Predictions of a model fitted to DFT for real and hypothetical materials:

Crystal & Space group & Case & Functional & Remark & Result \\
\hline
MgCdGe$_3$P$_3$ & Pnma & - & ML-r2SCAN & - & stiffness coefficient c$_{33}$ 109 GPa \\
MgFrMoF$_6$ & P-31c & - & ML-r2SCAN+U & - & stiffness coefficient c$_{33}$ 45 GPa \\
TiHfRu$_2$Ir$_2$Pt$_2$ & P-4m2 & - & ML-r2SCAN & - & transverse contraction ratio 0.271 \\
BaRaLa$_2$Gd$_2$O$_8$ & Cm & - & ML-r2SCAN & - & zero-point energy (ZPE) 43.5 meV/atom \\
EuFeMoO$_6$ & P-31c & - & ML-r2SCAN+U & - & lattice vibrational free energy at 600 K -55 meV/atom \\
LaCoCu & Imma & - & ML-r2SCAN & - & stiffness coefficient c$_{33}$ 111 GPa \\
Pt(001)/VB(101) interface & - & - & ML-r2SCAN+rVV10 & this method failed a lab check & work of adhesion (limited to the metal's work of cohesion) 4.94 J m-2 \\
NiAuMg4 & P2/m & - & ML-r2SCAN & - & mean imaginary dielectric constant ε₂ due to interband transitions at wavelengths of 800 to 2500 nm 31.7 \\
BaCa3Cl8 & I4/mmm & - & ML-r2SCAN+rVV10 & - & c-axis hole effective mass 2.07 m_e \\
Zr$_2$MnTl$_4$Te$_6$Se$_3$ & C2/c & - & ML-r2SCAN+rVV10 & - & E$_{CB2}$ − E$_{CB1}$ 0.07 eV \\
CrIr$_2$AlC & P4/mmm & - & ML-r2SCAN & - & colour parameter L* 75.1 \\
Ca$_3$Ti$_3$Si$_4$Ge$_2$O$_{21}$ & P-1 & - & ML-r2SCAN shifted to the HSE06 gap & - & long-wavelength birefringence 0.105 \\
TlV$_2$Cl$_6$ & C2/m & - & ML-r2SCAN+U+rVV10 & - & magnetisation μ$_{0M}$ 0.245 T \\
NiRhGaSn & F-43m & - & ML-r2SCAN & - & ħω of the lowest plasmon 16.6 eV \\
HfFe$_3$Ag$_2$As$_4$ & P2$_1$/m & - & ML-r2SCAN+rVV10 & - & stiffness coefficient c$_{13}$ 65 GPa \\
RbZrIO$_6$ & P312 & - & ML-r2SCAN & - & max. thickness-mode k² 0.04 % \\
CuC$_8$ & P2/m & - & ML-r2SCAN+rVV10 & - & Fermi-level density of states 0.111 per eV per atom \\
MgHgCd2Se4 & I-42m & La on Cd's site, in the growth that favours it most & ML-r2SCAN+rVV10 with HSE06 band edges & further charges may be stable & ΔE$_f$(q = +1) with the Fermi energy at the VBM 0.19 eV \\
Cr2MgGe & C2/c & - & ML-r2SCAN & - & energy change from FM to the most stable non-FM ordering -289 meV per magnetic atom \\
YVO$_4$ & C2/m & - & ML-r2SCAN & - & constant-volume specific heat capacity at 298 K 0.546 kJ/(kg K) \\
Sc$_2$CdCu$_3$As$_3$S$_7$ & P1 & - & ML-r2SCAN + spin-orbit coupling & - & valence-band spin splitting Δ$_v$ 0.40 meV \\
La2Rh3P & R-3m & - & ML-r2SCAN & - & imaginary part of the dielectric function at 633 nm 21.6 \\
S3H8RbO6P & P21/c & - & ML-r2SCAN+rVV10 & - & predicted V(dE_g/dV) -0.42 eV \\
Al$_2$Zn$_3$GaSi$_3$N$_9$ & Cc & - & ML-r2SCAN & - & effective g$_{33}$ along the optimum direction 22 mV m/N \\